Within ML-GGA-PBEsol, vanadium mononitride (VN) in Fm3̄m, cubic is found to have a ρ(300 K) of 29.3 μΩ-cm.
Within ML-r²SCAN, HoSc₇Al₄In₄ in Imm2, orthorhombic is found to have a ρ(300 K) of 54 μΩ-cm.
Y₅Fr₃Ni₁₆As₁₂ in P6̄2m, hexagonal was studied in ML-GGA-PBEsol, where its ρ(300 K) equals 78 μΩ-cm.
Within ML-r²SCAN, Pr₅Nb₂NiTe₄S₄ in R3, rhombohedral is found to have a ρ(300 K) of 175 μΩ-cm.